These calculated values have been blurred a little, so none is exact

Calculations on the (v(Hf)–H(i)) defect complex in monoclinic HfO2 with approximate HSE06 hybrid DFT (remark: the host may rearrange around v_Hf–H_i(-5); v_Hf–H_i(-5) may not be converged) yield a (3-/5-) charge transition level above the VBM of 4.78 eV.

Calculations on the (Zr(Y)–Zr(Y)) defect complex in cubic Y2O3 in #206 with approximate HSE06 hybrid DFT yield a (2+/0) charge transition level above the VBM of 5.01 eV.